The following values are all machine-learning estimates of the named functional's results, rather than calculations or measurements. Some random noise has been added.

For the relaxed adhesion energy (work per area to split the interface, minimized over which surface keeps the impurity) for Ag(001)/rock salt-type TiC(001) with 10.7 atoms/nm² of F between film and substrate (remark: this method has passed no lab check, and failed one on pairs that react), the estimated r2SCAN+rVV10 value is 1.3 J/m2.
Density functional theory with estimated r2SCAN+rVV10 puts the interfacial work of separation for the Ir(001)-on-NaF(001) (rock salt structure) interface carrying S at an areal density of 8.5 nm^-2 (remark: this method failed a lab check: a work of adhesion's change between two substrates) at 0.3 J/m2.
When an interface holding 1.1e15 atoms/cm² of Cl between Pt(001) and RuO2(110) (rutile structure) (remark: not checked against measurements) is treated with estimated r2SCAN, the relaxed work of adhesion is 0.8 J/m².
The interfacial work of separation obtained with estimated r2SCAN for Cu(111) deposited over a sheet density of 1.2e15 B atoms per cm² on B-ended aluminium diboride-type TaB2(0001) (remark: not checked against measurements) is 1.91 J/m2.
